Estimates from a network trained on simulations for real and hypothetical materials:

At the ML-r²SCAN level, MgZn4In4 (space group No. 162) shows a bulk modulus B of 53 GPa.